Crystal	Symmetry	Case	Method	Remark	Result
AlLu₂N₃	P3̄m1	-	ML-r2SCAN meta-GGA	-	bulk elastic modulus 201 GPa
CaMoO4	Cmcm	(100) surface, from the bulk band edges	ML-HSE06 hybrid DFT	-	valence band maximum below the vacuum level 8.88 eV
Al2SiS	I-42d	interstitial H	ML-HSE06 hybrid DFT	further charges may be stable	(+1/0) defect level above the top of the valence band 1.38 eV
Cd₄LiO₈Sc₅Te₃	R3̄m	-	ML-r2SCAN meta-GGA	-	shear modulus 35.4 GPa
Co₄Cu₃Hf₄Mg₃Sb₇	R3	temperature: 300	ML-r2SCAN meta-GGA	-	r2SCAN-BTE orientationally averaged lattice thermal conductivity at 300 K in the isotopically pure limit 4.4 W/(m K)
K4Cd9Ni3PdRh3	Cmmm	-	ML-r2SCAN meta-GGA	without LO-TO splitting	highest optical phonon frequency at Γ 240 1/cm
(1 1 1) MoPdTi₂ surface	Fm3̄m	-	ML-r2SCAN meta-GGA	-	E_surf 2.57 J/m2
Ag2CdSnSeS3	Cm	F on S's site	ML-HSE06 hybrid DFT	further charges may be stable	(+1/0) defect level above the top of the valence band 1.08 eV